{"compound": "CoCuGa", "space_group": "Imma", "method": "ML-r2SCAN", "bulk modulus B [GPa]": 145}
{"compound": "Cu2O8Pd3", "space_group": "C2/m", "method": "ML-r2SCAN+rVV10", "bulk modulus B [GPa]": 145}